Surrogate-model predictions

Substitutional B on the Hf site adjacent to substitutional Si on the Hf site (BHf–SiHf) in hafnium dioxide (HfO$_2$) (Pca2$_1$) was studied in estimated DFT-HSE06 (remark: shallow levels aren't counted), where its acceptor ionization energy (0/-1) equals 1.23 eV.